Machine-learning estimates, not calculations

Within ML-predicted r2SCAN, interstitially diffusing Si [+2] in wurtzite ZnO is found to have a migration barrier of 0.93 eV.